Surrogate-model predictions (not simulated directly)

Sc2GaAl16 (R3m, rhombohedral)
functional: ML-r²SCAN
plasma frequency: 5.0 eV

SbO(AsO4) (P212121), (010) surface
functional: ML-r²SCAN
surface energy: 1.1 J/m2

CuGa3P2Te2 (P-4m2), (001) surface
functional: ML-r2SCAN+rVV10
surface energy: 0.6 J/m2

(201)-oriented Ag2ZnSnSe3S surface (Cm, monoclinic)
functional: ML-r2SCAN+rVV10
surface energy: 0.5 J/m2

amorphous As79Ca21 oxide
functional: ML-r2SCAN+rVV10
remark: a learned potential made the glass
Young's modulus: 50 GPa

amorphous Hf0.85Lu0.1La0.05O0.77N0.77
functional: ML-r2SCAN+rVV10
remark: a learned potential made the glass
formation energy: -2.7 eV/atom

Ag2TiW3O12 (R-3m), (0001) surface
functional: ML-RPBE
adsorption energy of COOH by RPBE: 0.0 eV

ScPd2Ga/3C-SiC(110) contact
functional: ML-r2SCAN with HSE06 band edges
remark: this method failed a lab check
electron barrier: 0.7 eV